Estimates for ideal, clean interfaces

{"compound": "L12 NbIr3(100)/cubic ScAs(100) interface", "method": "ML-predicted r2SCAN+rVV10", "work of separation [J m⁻²]": 3.81}